Estimates for ideal, clean interfaces

estimated r2SCAN+rVV10 predicts that CoAl(110)/BeAl2O4(101) (olivine structure) (remark: this method failed a lab check: a work of adhesion's change between two substrates) has a separation work of 1.43 J m-2. estimated r2SCAN+rVV10 predicts that a film of cubic ThN(100) on rhombohedral HgIn(01-12) has an ideal work of separation (W_sep) of 1.66 J m-2. estimated r2SCAN+rVV10 predicts that a film of cubic AuZn(110) on rhombohedral double perovskite Ba2BiSbO6(11-20) (remark: this method failed a lab check: work of separation) has an ideal work of separation (W_sep) of 1.14 J m-2. estimated r2SCAN+rVV10 predicts that a film of rutile-type IrO2(110) on β-DyH2(111) has an ideal work of separation (W_sep) of 4.08 J m-2. estimated r2SCAN+rVV10 predicts that a film of hexagonal CdSe(0001)B on cubic ZnTe(111)A has an ideal work of separation (W_sep) of 1.36 J m-2. estimated r2SCAN+rVV10 predicts that a film of B2 YbIn(110) on cubic CeO2(110) (remark: this method failed a lab check: work of separation) has an ideal work of separation (W_sep) of 2.19 J m-2. estimated r2SCAN+rVV10 predicts that Al(001) on TiO2(001) (brookite structure) (remark: this method failed a lab check: a work of adhesion's change between two substrates) has a separation work of 1.32 J m-2. estimated r2SCAN+rVV10 gives a film of face-centered cubic Au(110) on stannite-type Cu2CdGeTe4(110) (remark: this method failed a lab check: work of separation) an ideal work of separation (W_sep) of 1.32 J m-2. estimated r2SCAN+rVV10 gives a film of MAX-phase Ti2GaN(0001) on rhombohedral BiFeO3(11-20) (remark: this method failed a lab check: work of separation) an ideal work of separation (W_sep) of 5.08 J m-2. estimated r2SCAN+rVV10 gives a film of orthorhombic Sr3Sn2O7(100) on tetragonal BiOI(001) an ideal work of separation (W_sep) of 0.36 J m-2. estimated r2SCAN+rVV10 predicts that Cmcm ZrSi2(001) on P6/mmm BaAg5(11-21) has an ideal work of separation (W_sep) of 1.75 J m-2. estimated r2SCAN+rVV10 predicts that a film of rhombohedral MoB2(10-14) on tetragonal Pt2Si(100) has an ideal work of separation (W_sep) of 3.38 J m-2. estimated r2SCAN+rVV10 predicts that a film of hexagonal HfB2(0001) on body-centered cubic Mo(110) has an ideal work of separation (W_sep) of 5.49 J m-2. estimated r2SCAN+rVV10 predicts that a film of chalcopyrite CuBS2(110) on rhombohedral ZnCO3(10-14) has an ideal work of separation (W_sep) of 0.64 J m-2. estimated r2SCAN+rVV10 gives a film of tetragonal Ni3P(110) on cubic YPd3(100) an ideal work of separation (W_sep) of 2.96 J m-2. estimated r2SCAN+rVV10 predicts that Nb(110) on HfSi(111) (FeB structure) (remark: this method has passed no lab check, and failed one on pairs that react) has a separation work of 3.65 J m-2. estimated r2SCAN+rVV10 gives TiN(001)/IrO2(110) (rutile structure) (remark: this method has passed no lab check, and failed one on pairs that react) a separation work of 3.13 J m-2. estimated r2SCAN+rVV10 predicts that a film of orthorhombic Ag3PS4(100) on tetragonal Sr3SiO5(101) has an ideal work of separation (W_sep) of 1.01 J m-2. estimated r2SCAN+rVV10 gives Os(0001)/PdSi(111) (MnP structure) (remark: this method has passed no lab check, and failed one on pairs that react) a separation work of 3.95 J m-2. estimated r2SCAN+rVV10 predicts that a film of orthorhombic FeAl6(111) on face-centered cubic Pt(111) has an ideal work of separation (W_sep) of 4.74 J m-2. estimated r2SCAN+rVV10 gives a film of antifluorite Ir2P(110) on rhombohedral KDyS2(10-14) (remark: this method failed a lab check: work of separation) an ideal work of separation (W_sep) of 1.35 J m-2. estimated r2SCAN+rVV10 predicts that a film of hexagonal NbN(10-10) on tetragonal TiAlN2(001) [rock salt (100)] has an ideal work of separation (W_sep) of 4.25 J m-2. estimated r2SCAN+rVV10 predicts that F-43m BN(110) on Fd-3m La2Sn2O7(100) has an ideal work of separation (W_sep) of 1.65 J m-2. estimated r2SCAN+rVV10 gives a film of orthorhombic Cu3Ge(001) on monoclinic Cu6Sn5(110) an ideal work of separation (W_sep) of 2.25 J m-2.